ML estimates for materials that may not exist (not first-principles results)

## In0.75Ga0.25As/In0.3125Ga0.6875Sb heterojunction, pseudomorphic on In0.125Ga0.875Sb(001)
ML-HSE06+SOC results
remark: this method failed a lab check
hole barrier from the first layer into the second: -0.5 eV

## GaSb/In0.5625Ga0.4375Sb heterojunction, pseudomorphic on InP(001)
ML-HSE06+SOC results
remark: this method failed a lab check
hole barrier from the first layer into the second: -0.2 eV

## In0.125Al0.25Ga0.625P0.125Sb0.875/In0.875Al0.125As0.375P0.625 heterojunction, pseudomorphic on InP(001)
ML-HSE06+SOC results
remark: this method failed a lab check
hole barrier from the first layer into the second: 1.0 eV

## In0.9375Ga0.0625As/Hg0.25Zn0.5Cd0.25Te on InAs(001)
ML-HSE06+SOC results
remark: this method failed a lab check
hole barrier from the first layer into the second: -0.2 eV

## GaAs0.4375Sb0.5625/GaAs0.3125Sb0.6875 heterojunction, pseudomorphic on InP(110)
ML-HSE06+SOC results
remark: this method failed a lab check
hole barrier from the first layer into the second: -0.2 eV

## Si0.6875Ge0.21875Sn0.09375/Si on Ge(110)
ML-HSE06+SOC results
remark: this method failed a lab check
hole barrier from the first layer into the second: 0.2 eV

## Si/In0.5625Ga0.4375As0.0625P0.9375 heterojunction, pseudomorphic on GaAs(001)
ML-HSE06+SOC results
remark: this method failed a lab check
hole barrier from the first layer into the second: 0.2 eV

## Hg0.5625Zn0.4375Te/Hg0.25Zn0.375Cd0.1875Mg0.1875Se heterojunction, pseudomorphic on InP(110)
ML-HSE06+SOC results
remark: this method failed a lab check
hole barrier from the first layer into the second: 1.4 eV

## In0.75Al0.25P/Zn0.8125Mg0.1875S0.125Se0.875 heterojunction, pseudomorphic on GaP(110)
ML-HSE06+SOC results
remark: this method failed a lab check
hole barrier from the first layer into the second: 0.7 eV

## InP/In0.5625Al0.125Ga0.3125P heterojunction, pseudomorphic on GaAs(001)
ML-HSE06+SOC results
remark: this method failed a lab check
hole barrier from the first layer into the second: 0.2 eV

## InAs/In0.9375Al0.0625P on InP(001)
ML-HSE06+SOC results
remark: this method failed a lab check
hole barrier from the first layer into the second: 0.6 eV

## Al0.625Ga0.375As/In0.25Al0.25Ga0.5As0.3125Sb0.6875 on GaAs(001)
ML-HSE06+SOC results
remark: this method failed a lab check
hole barrier from the first layer into the second: -1.2 eV

## Si0.1875Ge0.8125/Al0.4375Ga0.5625As heterojunction, pseudomorphic on AlAs0.125P0.875(110)
ML-HSE06+SOC results
remark: this method failed a lab check
hole barrier from the first layer into the second: 0.7 eV

## AlAs0.625P0.375/AlAs0.9375P0.0625 heterojunction, pseudomorphic on In0.9375Al0.0625P(001)
ML-HSE06+SOC results
remark: this method failed a lab check
hole barrier from the first layer into the second: -0.1 eV

## Hg0.25Zn0.75S/GaAs0.8125P0.1875 heterojunction, pseudomorphic on GaAs(001)
ML-HSE06+SOC results
remark: this method failed a lab check
hole barrier from the first layer into the second: -1.1 eV

## GaAs/AlAs0.0625P0.9375 heterojunction, pseudomorphic on AlAs0.4375P0.5625(001)
ML-HSE06+SOC results
remark: this method failed a lab check
hole barrier from the first layer into the second: 1.1 eV

## Si/Si0.59375Ge0.40625 heterojunction, pseudomorphic on GaAs(001)
ML-HSE06+SOC results
remark: this method failed a lab check
hole barrier from the first layer into the second: -0.2 eV

## Al0.6875Ga0.3125P/AlAs heterojunction, pseudomorphic on Al0.1875Ga0.8125P(001)
ML-HSE06+SOC results
remark: this method failed a lab check
hole barrier from the first layer into the second: -0.5 eV

## In0.3125Ga0.6875P/In0.0625Al0.125Ga0.8125P heterojunction, pseudomorphic on InP(001)
ML-HSE06+SOC results
remark: this method failed a lab check
hole barrier from the first layer into the second: 0.0 eV

## Hg0.1875Cd0.125Mg0.6875S/In0.3125Ga0.6875As0.9375P0.0625 on AlAs0.875Sb0.125(001)
ML-HSE06+SOC results
remark: this method failed a lab check
hole barrier from the first layer into the second: -1.8 eV

## In0.75Ga0.25As/In0.6875Al0.25Ga0.0625As0.9375Sb0.0625 heterojunction, pseudomorphic on In0.375Al0.625As(001)
ML-HSE06+SOC results
remark: this method failed a lab check
hole barrier from the first layer into the second: 0.0 eV

## Zn0.375Cd0.625Se/In0.9375Ga0.0625P on GaAs(001)
ML-HSE06+SOC results
remark: this method failed a lab check
hole barrier from the first layer into the second: -0.3 eV

## Si/AlP0.625Sb0.375 on Si(001)
ML-HSE06+SOC results
remark: this method failed a lab check
hole barrier from the first layer into the second: -0.5 eV

## In0.4375Al0.5625As/In0.1875Al0.375Ga0.4375As heterojunction, pseudomorphic on GaAs(001)
ML-HSE06+SOC results
remark: this method failed a lab check
hole barrier from the first layer into the second: 0.0 eV

## In0.625Ga0.375As/AlAs0.1875Sb0.8125 heterojunction, pseudomorphic on InP(001)
ML-HSE06+SOC results
remark: this method failed a lab check
hole barrier from the first layer into the second: -0.3 eV

## Al0.8125Ga0.1875As/GaAs0.5625Sb0.4375 on InP(001)
ML-HSE06+SOC results
remark: this method failed a lab check
hole barrier from the first layer into the second: -0.7 eV

## In0.125Ga0.875As/In0.5Ga0.5As0.3125P0.6875 heterojunction, pseudomorphic on AlAs0.5P0.5(001)
ML-HSE06+SOC results
remark: this method failed a lab check
hole barrier from the first layer into the second: 0.3 eV

## Hg0.25Cd0.75Te/Cd0.3125Mg0.6875Te heterojunction, pseudomorphic on CdTe(001)
ML-HSE06+SOC results
remark: this method failed a lab check
hole barrier from the first layer into the second: 0.6 eV

## GaAs0.4375Sb0.5625/In0.1875Al0.4375Ga0.375Sb heterojunction, pseudomorphic on InP(001)
ML-HSE06+SOC results
remark: this method failed a lab check
hole barrier from the first layer into the second: -0.3 eV

## AlAs0.6875P0.3125/In0.3125Al0.25Ga0.4375P heterojunction, pseudomorphic on GaP(001)
ML-HSE06+SOC results
remark: this method failed a lab check
hole barrier from the first layer into the second: 0.0 eV

## Si0.9375Ge0.0625/Si0.65625Ge0.34375 heterojunction, pseudomorphic on Si0.4375Ge0.5625(001)
ML-HSE06+SOC results
remark: this method failed a lab check
hole barrier from the first layer into the second: -0.1 eV

## Al0.75Ga0.25Sb/In0.4375Al0.5625As0.9375Sb0.0625 heterojunction, pseudomorphic on In0.375Ga0.625Sb(001)
ML-HSE06+SOC results
remark: this method failed a lab check
hole barrier from the first layer into the second: 0.2 eV